Surrogate-model predictions

Compound & Symmetry & Case & Method & Remark & Result \\
\hline
monoclinic HfO2 & - & Ag at a site normally held by Hf as a nearest neighbour of Se substituting for O & ML-predicted HSE06 & shallow levels aren't counted & charge transition level (-1/-3) below the conduction band minimum 2.83 eV \\
wurtzite AlN & - & Ga on Al's site next to Sr on Al's site & ML-predicted HSE06 & shallow levels aren't counted & transition level below conduction band (+1/0) 4.87 eV \\
bixbyite In2O3 & - & first-neighbour pair formed by the C-on-O substitution and Cd substituting for In & ML-predicted HSE06 & shallow levels aren't counted & ε(+5/+3) measured down from the conduction band edge 0.73 eV \\
hexagonal La2O3 & - & calcium atom occupying a lanthanum site paired with indium at a lanthanum site & ML-estimated HSE06 & shallow levels aren't counted & +1/0 level below the conduction band minimum 4.67 eV \\
α-quartz SiO2 & - & one K atom in an interstitial position in the first coordination shell of the K_i defect & ML-HSE06 & shallow levels aren't counted & depth of the +2/0 level below the CBM 2.73 eV \\
wurtzite GaN & - & F replacing a N atom beside C on the Ga site & ML-predicted HSE06 & shallow levels aren't counted & +3/+1 transition level relative to the CBM (downward) 1.22 eV \\
Hf0.5Zr0.5O2 in hafnia's polar orthorhombic form, with Hf and Zr in alternate (001) planes & - & complex of an antimony atom occupying a hafnium site and substitutional zinc on the zirconium sublattice & ML-predicted HSE06 & shallow levels aren't counted & +1/0 level below the conduction band minimum 4.62 eV \\
fluorite CaF2 & - & P substituting for F next to a F_i interstitial & estimated HSE06 & shallow levels aren't counted & transition level below conduction band (-1/-2) 3.26 eV \\
rutile GeO2 & P42/mnm & Ti at a site normally held by Ge immediately neighbouring Ag on the Ge sublattice & ML-HSE06 & shallow levels aren't counted & CBM-referenced depth of ε(-2/-3) 1.74 eV \\
sinoite (Si2N2O) & - & 1NN complex of Si at a site normally held by N with substitutional Ge on the Si site & ML-estimated HSE06 & shallow levels aren't counted & charge transition level (0/-1) below the conduction band minimum 3.85 eV \\
2H-MoS2 & P63/mmc & single W atom replacing Mo with substitutional S on the Mo site as its nearest neighbour & ML-estimated HSE06 & shallow levels aren't counted & 0/-1 thermodynamic level below the CBM 0.61 eV \\
alpha-Al2O3 & - & 1NN complex of La on the Al sublattice with one Sn atom in place of a host Al atom & ML-predicted HSE06 & shallow levels aren't counted & +1/-1 transition level relative to the CBM (downward) 2.35 eV \\
4H-SiC & P63mc & interstitial Na next to an O interstitial & ML-HSE06 & shallow levels aren't counted & E_C − ε(+1/-1) 1 eV \\
diamond cubic Si & Fd-3m & Ba_Si-Cu_i complex & estimated HSE06 & shallow levels aren't counted & depth of the +2/+1 level below the CBM 1.04 eV \\